Output of a DFT surrogate for real and hypothetical materials:

R-3 CaPtF6(11-20) on P63mc AlN(10-10)
functional: ML-r²SCAN+rVV10 with HSE06 band edges
band offset VBM(CaPtF6) − VBM(AlN): -1.6 eV

Ag3 Cu3 Ni2 (P-62m, hexagonal)
functional: ML-DFT-r2SCAN
formation energy: 0.1 eV/atom

Br6 Pt1 Sn1 (C2, monoclinic)
functional: ML-r²SCAN+U+rVV10
estimated band gap: 1.6 eV

N8 Na4 Ti1 U3 (R3, rhombohedral)
functional: ML-DFT-r2SCAN
static k value: 26